At the ML-r2SCAN and r2SCAN+rVV10 level, Na2InIrS4 in C2/m shows an electronic contribution to the dielectric constant of 7.03.